Estimates, from a fitted model

# ML-estimated enthalpy of formation ΔH_f [eV/atom]; ML-estimated mean atomic volume [Å³]; ML-estimated Debye temperature [K]; ML-estimated volume modulus [GPa]
F6 Gd1 H1 K2, -3.34 15.83 283 35.3
MoCl4, -1.02 23.9 186 17.3
Cl3 Er3 O5 Pd1, -2.78 16.09 270 80
Co1 Pd5, -0.03 14.24 302 186
Co8 Fe2 O15, -1.35 9.71 531 192
CsYCr2O8, -2.34 16.80 275 40.9
EuAl3, -0.35 21.1 345 60
Nd1 W4, 0.14 18.55 269 201